These calculated values have been blurred a little, so none is exact

With approximate HSE06, we obtain for V_O-mediated S_O diffusion in zircon-type hafnium(IV) silicate (space group No. 141) (q=+2) a migration barrier (in all three dimensions) of 2.45 eV. Calculations on V_O-mediated C_O diffusion in rutile germanium(IV) oxide (space group No. 136) (q=0, unpaired electrons: 2) with approximate r2SCAN (remark: In HSE06 the form with 0 unpaired electrons is 0.08 eV lower, and its own barrier is 2.84 eV) yield a migration barrier (in all three dimensions) of 2.58 eV. Calculations on diffusion of interstitial Au in bulk 2H-moly disulfide (space group No. 194) (q=+1) with approximate r2SCAN (remark: r2SCAN's barrier changed by -0.11 eV from the smaller supercell to the larger, so it may not be converged in the cell's size) yield a migration barrier (within the (0 0 1) plane) of 0.19 eV. With approximate HSE06, we obtain for diffusion of interstitial Cl in zinc-blende aluminium arsenide (space group No. 216) (q=+1) a migration barrier (in all three dimensions) of 1.12 eV. With approximate r2SCAN, we obtain for diffusion of interstitial K in orthorhombic yttrium(III) fluoride (space group No. 62) (q=+1) a migration barrier (along [0 1 0]) of 0.55 eV. With approximate r2SCAN, we obtain for diffusion of interstitial Co in rhombohedral lanthanum aluminium oxide (space group No. 167) (q=+1) (remark: At the highest saddle the closed shell isn't the lowest electronic state; If the spin changes on the way, to 2 unpaired electrons, the barrier in r2SCAN could be as low as 1.99 eV; If the spin changes on the way, to 2 unpaired electrons, the barrier in HSE06 could be as low as 1.74 eV) a migration barrier (along [1 2 -1]) of 3.35 eV. Calculations on diffusion of interstitial N in diamond-cubic germanium (space group No. 227) (q=-1) with approximate r2SCAN (remark: At the lowest form or the saddle a carrier is only weakly bound, and spreads over much of the supercell) yield a migration barrier (in all three dimensions) of 0.53 eV. With approximate r2SCAN, we obtain for diffusion of interstitial Ca in β-gallium sesquioxide (space group No. 12) (q=+2) a migration barrier (along [0 1 0]) of 0.66 eV. Calculations on V_Ti-mediated Ag_Ti diffusion in hcp titanium (space group No. 194) with approximate r2SCAN yield a migration barrier (within the (0 0 1) plane) of 1.22 eV. With approximate r2SCAN, we obtain for diffusion of interstitial Zn in tetragonal strontium titanium trioxide (space group No. 140) (q=+2) a migration barrier (in all three dimensions) of 0.62 eV. With approximate r2SCAN, we obtain for Zn migration by the interstitial mechanism in SiC (space group P63mc) (4H, charge +2) a migration barrier (within the (0 0 1) plane) of 0.96 eV. With approximate r2SCAN, we obtain for Ti migration by the interstitial mechanism in Y3Al5O12 (space group Ia-3d) (garnet, charge +2, unpaired electrons: 2) a migration barrier (in all three dimensions) of 0.98 eV.